# Values estimated by a neural network for known or invented materials

| compound | functional | remark | static k value |
|---|---|---|---|
| Si–Bi–O glass (26.1 at.% Si, 8.7 at.% Bi and 65.2 at.% O) | ML-r²SCAN | a learned potential made the glass | 6.90 |
| Sn–Zn–Hf–Ga–O glass (23.3 at.% Sn, 6.1 at.% Zn, 3.9 at.% Hf, 2.5 at.% Ga and 64.2 at.% O) | ML-r²SCAN | a learned potential made the glass | 15.0 |
| amorphous Si49Ge36La15 oxide | ML-r²SCAN | a learned potential made the glass | 7.14 |
| Sn–Hf–O glass (22 at.% Sn, 11.3 at.% Hf and 66.7 at.% O) | ML-r²SCAN | a learned potential made the glass | 15.8 |
| SnGaSeS glass (atomic ratio Sn:Ga:Se:S = 19:6:56:19) | ML-r²SCAN | a learned potential made the glass | 12.4 |
| Al–Si–Ti–O glass (21 at.% Al, 10.3 at.% Si, 5.5 at.% Ti and 63.2 at.% O) | ML-r²SCAN | a learned potential made the glass | 8.2 |
| amorphous Hf55Zn45 oxide | ML-r²SCAN | a learned potential made the glass | 17.4 |
| Al–Mg–In–O glass (16.7 at.% Al, 13.7 at.% Mg, 12.4 at.% In and 57.3 at.% O) | ML-r²SCAN | a learned potential made the glass | 11.1 |
| amorphous Zr50H37Si6B7 at 2.795 g/cm³ | ML-r²SCAN | a learned potential made the glass | 17.3 |
| SnSeS glass (atomic ratio Sn:Se:S = 28:53:19) | ML-r²SCAN | a learned potential made the glass | 14.0 |
| Pb–Ta–O glass (22.1 at.% Pb, 16 at.% Ta and 62 at.% O) | ML-r²SCAN | a learned potential made the glass | 22.0 |
| Na–Al–O glass (42 at.% Na, 14.8 at.% Al and 43.2 at.% O) | ML-r²SCAN | a learned potential made the glass | 8.0 |
| La–Mg–Hf–O glass (28.5 at.% La, 9.5 at.% Mg, 3.3 at.% Hf and 58.8 at.% O) | ML-r²SCAN | a learned potential made the glass | 24.0 |
| amorphous Hf41Ca25Si19Mo15 oxide | ML-r²SCAN | a learned potential made the glass | 13.2 |
| amorphous Ge24Te76 | ML-r²SCAN | a learned potential made the glass | 28.3 |
| Hf–Al–Si–O glass (18.8 at.% Hf, 13.1 at.% Al, 3.6 at.% Si and 64.5 at.% O) | ML-r²SCAN | a learned potential made the glass | 13.5 |
| Si–Al–O–N glass (35.1 at.% Si, 2.2 at.% Al, 40.7 at.% O and 21.9 at.% N) | ML-r²SCAN | a learned potential made the glass | 5.58 |
| YTe glass (atomic ratio Y:Te = 34:66) | ML-r²SCAN | a learned potential made the glass | 21.0 |
| Si–Na–O glass (29.4 at.% Si, 7.8 at.% Na and 62.8 at.% O) | ML-r²SCAN | a learned potential made the glass | 4.85 |
| Al–Hf–O–N glass (34.9 at.% Al, 8.7 at.% Hf, 29.9 at.% O and 26.5 at.% N) | ML-r²SCAN | a learned potential made the glass | 12.2 |
| La–Ti–Hf–O glass (35.3 at.% La, 2.7 at.% Ti, 1.2 at.% Hf and 60.8 at.% O) | ML-r²SCAN | a learned potential made the glass | 26.4 |
| Sn–Zn–La–Al–O glass (15.2 at.% Sn, 9.7 at.% Zn, 8.9 at.% La, 5.1 at.% Al and 61.1 at.% O) | ML-r²SCAN | a learned potential made the glass | 16.2 |
| amorphous Si87Co13 oxide | ML-r²SCAN | a learned potential made the glass | 4.20 |
| amorphous Al40Hf32Si28 oxynitride with 48% N | ML-r²SCAN | a learned potential made the glass | 13.0 |
| Ba–Ta–O glass (27.4 at.% Ba, 12.9 at.% Ta and 59.7 at.% O) | ML-r²SCAN | a learned potential made the glass | 14.9 |
| SiCO glass (atomic ratio Si:C:O = 51:7:42, ρ = 2.691 g/cm³) | ML-r²SCAN | a learned potential made the glass | 10.3 |
| LaPTe glass (atomic ratio La:P:Te = 11:7:82) | ML-r²SCAN | a learned potential made the glass | 34.4 |
| Ca–Ti–Mg–O glass (23.1 at.% Ca, 16 at.% Ti, 2.9 at.% Mg and 58 at.% O) | ML-r²SCAN | a learned potential made the glass | 16.1 |
| Lu–Ti–Hf–Al–O glass (13.4 at.% Lu, 10.8 at.% Ti, 8.3 at.% Hf, 3.6 at.% Al and 63.8 at.% O) | ML-r²SCAN | a learned potential made the glass | 18.4 |
| CuBN glass (atomic ratio Cu:B:N = 43:38:19, ρ = 3.587 g/cm³) | ML-r²SCAN | a learned potential made the glass | 13.8 |
| Al–Zr–Nb–Y–O glass (16.9 at.% Al, 10.1 at.% Zr, 5 at.% Nb, 4 at.% Y and 64 at.% O) | ML-r²SCAN | a learned potential made the glass | 16.2 |
| GeTeSe glass (atomic ratio Ge:Te:Se = 10:56:34) | ML-r²SCAN | a learned potential made the glass | 22.9 |